* TiH2 on 4H-SiC(000-1): ML-r2SCAN meta-GGA interfacial energy per unit area (γ_int) 0.82 J m⁻²
* aluminum phosphide (001)–Zr₃Si₂ interface: ML-r2SCAN meta-GGA interfacial energy per unit area (γ_int) 0.54 J m⁻²
* InAlP₂(110)–iron monostannide interface: ML-r2SCAN meta-GGA interfacial energy per unit area (γ_int) 1.39 J m⁻²
* LaC2 on Si(001), with segregated Te: ML-r2SCAN meta-GGA interfacial energy per unit area (γ_int) 0.12 J m⁻²
* CdZnTe₂(001)–tungsten mononitride interface: ML-r2SCAN meta-GGA interfacial energy per unit area (γ_int) -0.62 J m⁻²
* Rh3Se8 on InGaP2(001): ML-r2SCAN meta-GGA interfacial energy per unit area (γ_int) 0.42 J m⁻²
* boron phosphide (110)–dimolybdenum carbide interface: ML-r2SCAN meta-GGA interfacial energy per unit area (γ_int) 1.96 J m⁻²
* InGaP₂(110)–dimolybdenum boride interface: ML-r2SCAN meta-GGA interfacial energy per unit area (γ_int) 1.34 J m⁻²
* InGaP₂(110)–Hf₂Pd interface: ML-r2SCAN meta-GGA interfacial energy per unit area (γ_int) -0.11 J m⁻²
* AlGaAs₂(110)–MnNi₃ interface: ML-r2SCAN meta-GGA interfacial energy per unit area (γ_int) 1.60 J m⁻²
* Ga₂AsP(110)–indium interface: ML-r2SCAN meta-GGA interfacial energy per unit area (γ_int) 0.41 J m⁻²
* silicon(001)–lanthanum dihydride interface, with interfacial Zr: ML-r2SCAN meta-GGA interfacial energy per unit area (γ_int) -0.11 J m⁻²
* InGaP₂(110)–VAu₂ interface: ML-r2SCAN meta-GGA interfacial energy per unit area (γ_int) 0.66 J m⁻²
* H-terminated diamond(111)–Mo₃Ge interface: ML-r2SCAN meta-GGA interfacial energy per unit area (γ_int) 1.12 J m⁻²
* diamond(110)–niobium monoboride interface: ML-r2SCAN meta-GGA interfacial energy per unit area (γ_int) 4.50 J m⁻²
* boron phosphide (110)–Pd₂As interface: ML-r2SCAN meta-GGA interfacial energy per unit area (γ_int) 1.37 J m⁻²